{"formula": "amorphous Si78W11Ti11 oxynitride with 42% N", "xc": "ML-r²SCAN+rVV10", "remark": "a learned potential made the glass", "energy of formation [eV atom⁻¹]": -2.0}
{"formula": "CdFe2Sb2(PO4)6", "sg": "R-3", "xc": "ML-r²SCAN+U and HSE06", "static ε_r": 8}